Estimates, from a fitted model

For each compound: ML-estimated heat of formation [eV/atom]; ML-estimated atomic volume [Å³]; ML-estimated Debye temperature [kelvin]
Zr3Mn2I4Cl12: -1.67, 30.3, 154
Pr-La-Pd compound Pr$_{0.2}$La$_{0.8}$Pd$_{3}$: -0.78, 18.39, 273
Rb$_{4}$B$_{3}$Pt$_{2}$Cl$_{21}$: -1.31, 27.0, 144
yttrium telluride (Y$_{2}$Te$_{3}$): -1.61, 33.5, 207
thallium silver selenide (TlAg$_{2}$Se$_{2}$): -0.18, 24.0, 133
Li$_{6}$Cl$_{4}$O$_{2}$: -1.97, 14.50, 409
PtSrC$_{2}$F$_{8}$: -2.29, 15.17, 206
Cd-Co compound Cd$_{2}$Co: 0.09, 18.45, 243
NaReTeO7: -1.48, 12.98, 340
holmium terbium cobalt oxide (Ho$_{0.85}$Tb$_{0.15}$CoO$_{2.985}$): -2.66, 10.37, 491
NiGeS$_{3}$: -0.51, 18.95, 266
Cd2Ag11: -0.03, 17.46, 211
WPb2S6: -0.46, 24.1, 170
V-Bi compound VBi: -0.03, 21.4, 204
Er2GaFe12Sn13: -0.15, 17.33, 338
KRb3Mo2O8: -2.22, 19.44, 226